film of a-Lu0.6La0.4O1.5 on ML WSe2; ML-r²SCAN with hybrid band edges (remark: a learned potential made the glass; this method failed a lab check); conduction-edge offset (Lu0.6La0.4O1.5 relative to WSe2) 2.91 eV
film of a-HfCaO3 on 4H-SiC; ML-r²SCAN with hybrid band edges (remark: a learned potential made the glass; this method failed a lab check); conduction-edge offset (HfCaO3 relative to 4H-SiC) 0.30 eV
film of a-BeGeO3 on 3C-SiC; ML-r²SCAN with hybrid band edges (remark: a learned potential made the glass; this method failed a lab check); conduction-edge offset (BeGeO3 relative to 3C-SiC) 1.50 eV
film of a-Ge0.7Hf0.3O1.71N0.19 on 4H-SiC; ML-r²SCAN with hybrid band edges (remark: a learned potential made the glass; this method failed a lab check); conduction-edge offset (Ge0.7Hf0.3O1.71N0.19 relative to 4H-SiC) 0.22 eV
film of a-Zr0.7La0.3O1.85 on InP; ML-r²SCAN with hybrid band edges (remark: a learned potential made the glass; this method failed a lab check); conduction-edge offset (Zr0.7La0.3O1.85 relative to InP) 2.32 eV
amorphous Ta0.8B0.2O2.3 on GaN; ML-r²SCAN with hybrid band edges (remark: a learned potential made the glass; this method failed a lab check); conduction-edge offset (Ta0.8B0.2O2.3 relative to GaN) 1.34 eV
film of a-La0.7Si0.3O1.65 on ML MoTe2; ML-r²SCAN with hybrid band edges (remark: a learned potential made the glass; this method failed a lab check); conduction-edge offset (La0.7Si0.3O1.65 relative to MoTe2) 3.07 eV
film of a-P2O3 on ML MoS2; ML-r²SCAN with hybrid band edges (remark: a learned potential made the glass; this method failed a lab check); conduction-edge offset (P2O3 relative to MoS2) 2.99 eV
film of a-Sc0.8Zr0.2O1.6 on SiGe; ML-r²SCAN with hybrid band edges (remark: a learned potential made the glass; this method failed a lab check); conduction-edge offset (Sc0.8Zr0.2O1.6 relative to SiGe) 1.93 eV
amorphous Hf0.7Si0.3O1.45N0.36 on GaN; ML-r²SCAN with hybrid band edges (remark: a learned potential made the glass; this method failed a lab check); conduction-edge offset (Hf0.7Si0.3O1.45N0.36 relative to GaN) 1.93 eV
film of a-Hf0.7Pr0.3O1.85 on 4H-SiC; ML-r²SCAN with hybrid band edges (remark: a learned potential made the glass; this method failed a lab check; 4f levels left out); conduction-edge offset (Hf0.7Pr0.3O1.85 relative to 4H-SiC) 0.63 eV
film of a-Ge0.9Si0.1O2 on SiGe; ML-r²SCAN with hybrid band edges (remark: a learned potential made the glass; this method failed a lab check); conduction-edge offset (Ge0.9Si0.1O2 relative to SiGe) 1.10 eV
film of a-Al0.7Sc0.3O1.29N0.14 on SiGe; ML-r²SCAN with hybrid band edges (remark: a learned potential made the glass; this method failed a lab check); conduction-edge offset (Al0.7Sc0.3O1.29N0.14 relative to SiGe) 2.07 eV
film of a-Zr0.8Si0.2O1.22N0.52 on 4H-SiC; ML-r²SCAN with hybrid band edges (remark: a learned potential made the glass; this method failed a lab check); conduction-edge offset (Zr0.8Si0.2O1.22N0.52 relative to 4H-SiC) 0.06 eV
film of a-B0.6Mg0.4O1.3 on ML MoS2; ML-r²SCAN with hybrid band edges (remark: a learned potential made the glass; this method failed a lab check); conduction-edge offset (B0.6Mg0.4O1.3 relative to MoS2) 3.36 eV
film of a-Tm0.9Ca0.1O1.45 on AlGaAs2; ML-r²SCAN with hybrid band edges (remark: a learned potential made the glass; this method failed a lab check; 4f levels left out); conduction-edge offset (Tm0.9Ca0.1O1.45 relative to AlGaAs2) 1.13 eV